Formula & Theory & Remark & Schottky barrier height for electrons [eV] \\
\hline
film of Li(100) on BaMg2As2(0001) & ML-r²SCAN+rVV10 with HSE06 band edges & this method failed a lab check & 0.1 \\
Pnma SrRuO3(100) on P63mc CdS(0001)A & ML-r²SCAN+rVV10 with HSE06 band edges & this method failed a lab check & 0.4 \\
film of VB2(10-11) on K2Se(111) & ML-r²SCAN+rVV10 with HSE06 band edges & this method failed a lab check & 1.6 \\
film of Hf(10-10) on CaZrO3(010) & ML-r²SCAN+rVV10 with HSE06 band edges & this method failed a lab check & 1.3 \\
film of Ni(100) on SnTe(110) & ML-r²SCAN+rVV10 with HSE06 band edges & this method failed a lab check & 0.2 \\
film of TiGe2(001) on La2Pd2O5(100) & ML-r²SCAN+rVV10 with HSE06 band edges & this method failed a lab check & 0.7 \\
I41/amd YSi2(001) on F-43m BeSe(110) & ML-r²SCAN+rVV10 with HSE06 band edges & this method failed a lab check & 1.6 \\
film of ThTe(100) on InN(10-10) & ML-r²SCAN+rVV10 with HSE06 band edges & this method failed a lab check & -0.9 \\